These calculated values have been blurred a little, so none is exact

At the approximate HSE06 level, a cadmium–fluorine defect pair (Cd_Ga–Fᵢ) in gallium(III) nitride (GaN) (remark: Cd_Ga–F_i can rearrange into a lower defect; F_i can rearrange into a lower defect) shows a binding energy (positive if they attract) (Fermi level at mid-gap) of 0.08 eV.
At the approximate HSE06 level, a gallium–potassium defect pair (Ga_Si–Kᵢ) in alpha-quartz silicon dioxide shows a binding energy (positive if they attract) (Ga_Si(-1) + K_i(+1) → Ga_Si–K_i(0)) of 1.11 eV.
According to approximate HSE06, F on O's site next to Mg on Hf's site in HfO2 [Pca21] (remark: the host may rearrange around F_O–Mg_Hf(+1)) has a transition level above valence band (+1/-1) of 0.83 eV.
According to approximate HSE06, O on N's site next to O on N's site in h-BN [P63/mmc] has a binding energy (positive if they attract) (O_N(0) + O_N(0) → O_N–O_N(0)) of 2.39 eV.
According to approximate HSE06, sulfur interstitial migration in carborundum (SiC) [F4̄3m] (3C, charge state 0) (remark: r2SCAN's barrier changed by +0.32 eV from the smaller supercell to the larger, so it may not be converged in the cell's size) has a migration barrier (in all three dimensions) of 1.48 eV.
According to approximate HSE06, oxygen-vacancy-assisted migration of oxygen-site nitrogen in germanium oxide (GeO₂) [P4₂/mnm] (rutile, charge state +1) has a migration barrier (in all three dimensions) of 2.8 eV.
At the approximate HSE06 level, a gallium–zinc defect pair (Ga_Al–Zn_Al) in α-aluminium oxide [R3̄c] shows a binding energy (positive if they attract) (Ga_Al(0) + Zn_Al(-1) → Ga_Al–Zn_Al(-1)) of 0.02 eV.
At the approximate HSE06 level, a magnesium–tantalum defect pair (Mg_Hf–Ta_Hf) in ordered Hf₀.₅Zr₀.₅O₂ [Pc] (chemically ordered alloy) (remark: some electrons of Mg_Hf–Ta_Hf(-5) may be the host's own; Mg_Hf–Ta_Hf(-5) may not be converged) shows a transition level above valence band (-2/-5) of 5.73 eV.
At the approximate HSE06 level, a chlorine–yttrium defect pair (Cl_O–Y_Zr) in monoclinic zirconium oxide shows a binding energy (positive if they attract) (between neutral defects) of 4.96 eV.
At the approximate HSE06 level, a nitrogen–nitrogen defect pair (N_O–N_O) in beta-gallia [C2/m] shows a binding energy (positive if they attract) (Fermi level at the conduction band's bottom) of -0.74 eV.
At the approximate HSE06 level, a gold–nitrogen defect pair (Au_Si–N_Si) in elemental silicon (Si) shows a binding energy (positive if they attract) (between neutral defects) of 2.19 eV.
According to approximate HSE06, C on N's site next to Li on Al's site in wurtzite AlN [P63mc] (remark: C_N–Li_Al(+3) can rearrange into a lower defect; C_N–Li_Al can rearrange into a lower defect) has a binding energy (positive if they attract) (C_N(+1) + Li_Al(+1) + h⁺ → C_N–Li_Al(+3)) of 4.87 eV.